Estimates, from a fitted model

# ML-estimated volume per atom [Å³]; ML-estimated bulk modulus [GPa]
Au0.064Cu0.256Bi2Y3 (space group R-3m): 27.9 64
Se2S3Cl: 26.2 11.8
AgZrCsS₃: 25.3 36.2
MnO₈SrW₂: 13.02 93
FeH₂Ag₂OBrF₃: 13.99 36.7
Na2Ba3Se4O12 (space group P21/c): 17.06 37.5
BiHf: 24.6 90
AlSi3Ni2HO9: 10.89 107
Mg₃Y₆GeH₂₈: 9.28 61
AlNa₆IO₄: 17.27 41.9
TlSb₃Se₂O₁₂: 15.00 43.2
Al₂GeCl₆O: 26.4 12.0
Li4IrO4: 9.50 69
Sr0.9Ba0.1H2C2O5: 11.17 40.1
HgRb₂Br₄: 37.5 11.2
Lu₀.₇₈₄Sc₀.₁₃₇₂La₀.₀₅₈₈Bi₀.₀₂VO₄: 13.08 138
NiNa₅HO₄: 13.14 47.0
ZnH₄CON: 9.37 21.9
Co₆TiGe₆: 12.92 179
Be₂SrGe₂: 17.43 70
SnGe3: 25.2 68
IrLa₂RbO₆: 15.23 96
Ag₂.₇Li₀.₃Sb: 19.41 71
Cs₂As₄Mg₄O₁₅ (space group C2/c): 15.27 45.9